Output of a DFT surrogate for materials that may not exist (not simulated directly):

Formula; Space group; Case; Method; Remark; Result
Sb(0001) (R-3m) on Ti(0001) (P6_3/mmc); -; -; ML-r²SCAN+rVV10; this method failed a lab check; work of separation 2.1 J/m²
Mg(10-10)–HfSe2 monolayer interface; -; -; ML-r²SCAN+rVV10; -; unrelaxed work of separation 0.6 J/m²
orthorhombic K2HgCl4·H2O; Pbam, orthorhombic; -; ML-r²SCAN; -; mean electron effective mass 0.6 m_e
hexagonal aluminum nitride (AlN); P6_3mc, hexagonal; N antisite on the Al site; ML-r²SCAN with HSE06 band edges; further charges may be stable; transition level above valence band (+1/0) 2.4 eV